Estimated by a model fitted to DFT

compound & method & work of separation [J/m²] \\
\hline
hexagonal Nb$_2$GaC(10$\bar{1}$0)/body-centered cubic Mo(110) junction & ML-r²SCAN+rVV10 & 2.88 \\
Pmmn Ag3Sn(001) on Pm-3m TiRe(100) & ML-r²SCAN+rVV10 & 3.56 \\